Predictions of a model fitted to DFT:

When tetragonal Sr$_2$Al$_4$BiGe$_3$ [P$\bar{4}$m2] is calculated with ML-DFT-r2SCAN, the imaginary dielectric function ε$_2$ (interband only) at 1 eV is 17.
When orthorhombic Sm$_5$Fe$_7$Si$_2$Te$_9$P$_7$ [Cmcm] is calculated with ML-DFT-r2SCAN, the imaginary dielectric function ε$_2$ (interband only) at 1 eV is 13.
When orthorhombic CaLaPd$_{10}$ [Pmmm] is calculated with ML-DFT-r2SCAN, the imaginary dielectric function ε$_2$ (interband only) at 1 eV is 35.
When hexagonal Ni$_2$GeSb [P$\bar{6}$m2] is calculated with ML-DFT-r2SCAN, the imaginary dielectric function ε$_2$ (interband only) at 1 eV is 25.
When Ba4Sr2La4Mg5 [P4/mmm] is calculated with ML-DFT-r2SCAN, the imaginary dielectric function ε$_2$ (interband only) at 1 eV is 31.
We ran ML-DFT-r2SCAN on MgHfZr [P4/nmm] and found that its imaginary dielectric function ε$_2$ (interband only) at 1 eV is 45.
When Be2Ru5Sn [Pbam] is calculated with ML-DFT-r2SCAN, the imaginary dielectric function ε$_2$ (interband only) at 1 eV is 56.
When Ni4Zn3Ge [I4/mmm] is calculated with ML-DFT-r2SCAN, the imaginary dielectric function ε$_2$ (interband only) at 1 eV is 14.